Properties predicted by machine learning:

* amorphous Si38Ge29Zr18Al15 oxide: ML-r²SCAN+rVV10 (remark: a learned potential made the glass) energy of formation from the elements -2.72 eV per atom
* amorphous Ti70H30 at 2.452 g/cm³: ML-r²SCAN+rVV10 (remark: a learned potential made the glass) energy of formation from the elements -0.08 eV per atom